Estimates from a network trained on simulations for possibly hypothetical materials (not calculations)

ML-r²SCAN+rVV10 run on RbAlTe2 (rubidium aluminum telluride) in I4/mcm, paired Al-on-Rb and Rb-on-Al antisites, charge: 0 finished: E_f (close antisite pair) = 4.00 eV
ML-DD-r²SCANH with spin-orbit coupling run on AsBe2Ge2P3 in C2 finished: predicted E_gap = 1.50 eV
an ML model of a dielectric-dependent hybrid + spin-orbit coupling run on β-Al1.25Ga0.75O3/β-Ga2O3 on β-Al0.5Ga1.5O3(−201) (remark: this method failed a lab check) finished: conduction band offset (β-Ga2O3 relative to β-Al1.25Ga0.75O3) = -1.07 eV
ML-r²SCAN+rVV10 run on tetragonal BiOI (001)/tetragonal SnO2 (100) interface (remark: this method failed a lab check) finished: interface separation energy = 0.22 J m-2